Surrogate-model predictions

Task: estimate the surrogate r²SCAN+rVV10 result for Pm-3m HoMg(110) on Pm-3m CsPbF3(110) (remark: this method failed a lab check: work of separation).
Answer: interface separation energy 1.99 J/m2

Task: estimate the surrogate r²SCAN+rVV10 result for BaZnO2(01-12) deposited on SrN6(001).
Answer: interface separation energy 0.71 J/m2

Q: What does surrogate r²SCAN+rVV10 give for Cr2AlC(10-10) deposited on Co2MnGe(110)?
A: The interface separation energy is 2.77 J/m2.

Task: estimate the surrogate r²SCAN+rVV10 result for Ta(110) on LiAlO2(100) (γ-LiAlO2 structure) (remark: this method failed a lab check: a work of adhesion's change between two substrates).
Answer: work of interfacial separation per unit area 1.21 J/m2

Q: What does surrogate r²SCAN+rVV10 give for CuAl2(101) deposited on PdCoO2(0001)?
A: The interface separation energy is 4.85 J/m2.

Task: estimate the surrogate r²SCAN+rVV10 result for Pm-3n Nb3Au(110) on C2/c BiO2(100) (remark: this method failed a lab check: work of separation).
Answer: interface separation energy 4.02 J/m2

Task: estimate the surrogate r²SCAN+rVV10 result for the Pb(111)–SrSnO3(001) (orthorhombic perovskite type) interface (remark: this method failed a lab check: a work of adhesion's change between two substrates).
Answer: work of interfacial separation per unit area 0.91 J/m2

Task: estimate the surrogate r²SCAN+rVV10 result for Pm-3m NbO(110) on P21/m HfS3(001) (remark: this method failed a lab check: work of separation).
Answer: interface separation energy 1.56 J/m2

Q: What does surrogate r²SCAN+rVV10 give for Ir(111) deposited on Co2MnSn(100)?
A: The interface separation energy is 5.06 J/m2.

Task: estimate the surrogate r²SCAN+rVV10 result for Pm-3m LaZn(110) on P-3m1 Ni2In3(0001).
Answer: interface separation energy 2.33 J/m2

Q: What does surrogate r²SCAN+rVV10 give for Tc(10-11) deposited on Sr2TiO4(001) (remark: this method failed a lab check: work of separation)?
A: The interface separation energy is 1.31 J/m2.

Task: estimate the surrogate r²SCAN+rVV10 result for NdGa2(10-12) deposited on rhombohedral MoS2(0001) (remark: this method failed a lab check: work of separation).
Answer: interface separation energy 0.99 J/m2

Task: estimate the surrogate r²SCAN+rVV10 result for Fm-3m GeTe(111) on I4/mmm Sr4P2O(101).
Answer: interface separation energy 1.03 J/m2

Task: estimate the surrogate r²SCAN+rVV10 result for LaRhO3(001) deposited on perovskite CaSnO3(100).
Answer: interface separation energy 3.04 J/m2

Task: estimate the surrogate r²SCAN+rVV10 result for Po(100) deposited on TiIr3(100).
Answer: interface separation energy 2.57 J/m2

Q: What does surrogate r²SCAN+rVV10 give for the Rh(001)–MgF2(100) (rutile type) interface (remark: this method failed a lab check: a work of adhesion's change between two substrates)?
A: The work of interfacial separation per unit area is 0.56 J/m2.

Task: estimate the surrogate r²SCAN+rVV10 result for HoTl(110) deposited on CaWO4(001) (remark: this method failed a lab check: work of separation).
Answer: interface separation energy 1.26 J/m2

Q: What does surrogate r²SCAN+rVV10 give for AlB2-type YSi2(10-10) deposited on TeO2(100) (remark: this method failed a lab check: work of separation)?
A: The interface separation energy is 0.59 J/m2.

Q: What does surrogate r²SCAN+rVV10 give for LaSb(100) deposited on PtSn2(110)?
A: The interface separation energy is 1.16 J/m2.

Q: What does surrogate r²SCAN+rVV10 give for TiIr3(100) deposited on HfMo2(111)?
A: The interface separation energy is 6.27 J/m2.

Task: estimate the surrogate r²SCAN+rVV10 result for Ba3SnO(100) deposited on NbP(103).
Answer: interface separation energy 1.75 J/m2

Q: What does surrogate r²SCAN+rVV10 give for TiAlN2(001) [rock salt (100)] deposited on LiZnN(110) (remark: this method failed a lab check: work of separation)?
A: The interface separation energy is 1.93 J/m2.

Task: estimate the surrogate r²SCAN+rVV10 result for the TiAl(101)–BN(0001) (layered boron nitride structure) interface (remark: this method failed its lab check).
Answer: work of interfacial separation per unit area 0.29 J/m2

Task: estimate the surrogate r²SCAN+rVV10 result for the CuPd(110)–CoSi2(111) (fluorite type) interface (remark: this method has passed no lab check, and failed one on pairs that react).
Answer: work of interfacial separation per unit area 3.69 J/m2

Q: What does surrogate r²SCAN+rVV10 give for PdAs2(111) deposited on LuPd(111)?
A: The interface separation energy is 3.6 J/m2.

Q: What does surrogate r²SCAN+rVV10 give for Pa-3 CoS2(100) on P6/mmm YCu5(10-10)?
A: The interface separation energy is 3.14 J/m2.

Task: estimate the surrogate r²SCAN+rVV10 result for Dy(0001) deposited on CaAg(010).
Answer: interface separation energy 1.46 J/m2

Q: What does surrogate r²SCAN+rVV10 give for cubic HfO2(110) deposited on CaIn2P2(0001)?
A: The interface separation energy is 0.93 J/m2.

Q: What does surrogate r²SCAN+rVV10 give for FeNi3(100) deposited on Ge(111) (remark: this method failed a lab check: work of separation)?
A: The interface separation energy is 2.92 J/m2.

Task: estimate the surrogate r²SCAN+rVV10 result for Pnma ThSe2(101) on Pm-3m CsBr(110).
Answer: interface separation energy 0.19 J/m2

Task: estimate the surrogate r²SCAN+rVV10 result for I4/mmm WSi2(101) on Cmmm Ta5B6(010).
Answer: interface separation energy 4.31 J/m2

Q: What does surrogate r²SCAN+rVV10 give for Fe4N(100) deposited on LaS(100)?
A: The interface separation energy is 1.93 J/m2.